Machine-learning estimates, not calculations

ML-HSE06 run on antiferrodistortive SrTiO3, Zr atom occupying a Ti site beside Hf replacing a Sr atom (remark: shallow levels aren't counted) finished: thermodynamic charge transition level (+1/0) from the valence band = 3.33 eV
ML-predicted HSE06 run on crystalline InGaZnO4, with Ga and Zn ordered in rows, vacant Zn site beside Sc at an In site finished: E_B (neutral) = 0.04 eV
ML-estimated HSE06 run on SiGe, ordered as zinc blende (the real alloy is random), single B atom replacing Ge immediately neighbouring N at an interstitial site finished: complex binding energy with E_F at the valence band's top = 1.05 eV
ML-HSE06 run on ZB GaAs, Mg_Ga-P_Ga complex finished: complex binding energy, Mg_Ga(-1) + P_Ga(0) → Mg_Ga–P_Ga(-1) = 0.21 eV
ML-predicted HSE06 hybrid DFT run on 4H-SiC (P63mc, no. 186), vanadium at the Si position neighboring Ga at the Si position finished: binding energy (positive if they attract) (Ga_Si(-1) + vanadium_Si(+1) → Ga_Si–vanadium_Si(0)) = 0.61 eV
ML-predicted HSE06 run on monoclinic ZrO2, tellurium at an oxygen site next to a vacant oxygen site (remark: shallow levels aren't counted) finished: charge transition level (+6/+4) below the conduction band minimum = 4.57 eV
surrogate HSE06 run on β-Ga2O3, interstitial Cr next to interstitial Li (remark: shallow levels aren't counted) finished: position of the +4/+3 level above the VBM = 1.03 eV
ML-HSE06 run on α-Al2O3, Li on Al's site next to Mg on Al's site finished: association energy for Li_Al(-2) + Mg_Al(-1) → Li_Al–Mg_Al(-3) = -0.99 eV
estimated HSE06 run on wurtzite GaN, C-on-N substitution with an interstitial F atom as its nearest neighbour finished: pair binding energy at total charge 0 = 1.78 eV
ML-predicted HSE06 run on diamond cubic Si (Fd-3m), Te on Si's site next to interstitial Fe finished: complex binding energy, Te_Si(0) + Fe_i(0) → Te_Si–Fe_i(0) = 0.43 eV
ML-r2SCAN run on WSe2 (P63/mmc), interstitially diffusing Ge in charge state -2, bulk 2H finished: migration barrier = 1.28 eV
estimated HSE06 run on monoclinic HfO2, complex of La at a site normally held by Hf and an interstitial Be atom at nearest-neighbour separation finished: defect-pair binding energy for La_Hf(-1) + Be_i(0) → La_Hf–Be_i(-1) = 0.29 eV
surrogate HSE06 run on fluorite CaF2, N_F substitutional defect in the first coordination shell of a single Li interstitial (remark: shallow levels aren't counted) finished: thermodynamic +4/+3 level above the valence band = 1.54 eV
ML-predicted HSE06 run on alpha-quartz SiO2, Sc occupying one Si site paired with Hf on the Si sublattice at nearest-neighbour distance finished: charge-conserving binding energy for Hf_Si(0) + Sc_Si(+1) → Hf_Si–Sc_Si(+1) = 0.67 eV
surrogate r2SCAN run on HfSiO4, interstitial Ti atoms in charge state 0, zircon-type finished: energy barrier for diffusion (excluding formation) = 0.79 eV
ML-predicted HSE06 run on wurtzite BeO, complex of Cu substituting for Be and substitutional Fe on the Be sublattice finished: binding energy (positive if they attract) (Cu_Be(-1) + Fe_Be(-1) → Cu_Be–Fe_Be(-2)) = -0.1 eV